# Estimates from a network trained on simulations for materials that may not exist (not calculations)

Compound & Symmetry & Method & Remark & Result \\
\hline
K2V3C3 & P321 & ML-r²SCAN+rVV10 & - & formation energy -0.13 eV per atom \\
interface of Si0.625Ge0.34375Sn0.03125 with Hg0.4375Cd0.0625Mg0.5S0.8125Se0.125Te0.0625, (001) orientation, at the in-plane lattice constant of Si & - & ML-HSE06 with spin–orbit coupling & this method failed a lab check & electron barrier from the first layer into the second -0.37 eV \\